{"formula": "B7Ga7Sb16Sc2(118) surface", "sg": "P-4m2", "xc": "ML-DFT-r2SCAN", "ionization potential [eV]": 4.68}
{"formula": "antimony(0001)/rhombohedral MoB2-structured molybdenum diboride (10−14) interface", "xc": "ML-r2SCAN+rVV10", "remark": "this method failed a lab check", "work of separation [J/m²]": 1.20}